orthorhombic Ir5 Pt5 Sn4 Yb3 in Pnma, no. 62 was studied in ML-r2SCAN meta-GGA, where its shear modulus equals 55 GPa.